Q: What does ML-r²SCAN give for AcBiO3 (No. 161)?
A: The static relative permittivity is 23.7.